Estimates, from a fitted model

Students should remember that Na2BH4BrO4 has an ML-estimated refractive index of 1.5. Figure 3. Structure of Na3Zn2In3NF13, whose ML-estimated refractive index is 1.50.